These calculated values have been blurred a little, so none is exact

approximate HSE06 gives a complex of a missing N atom and a H atom at an interstitial site in wurtzite AlN (P63mc) (remark: the atom fills the vacancy) a binding energy (positive if they attract) (v_N(+1) + H_i(+1) → v_N–H_i(+2)) of 1.67 eV.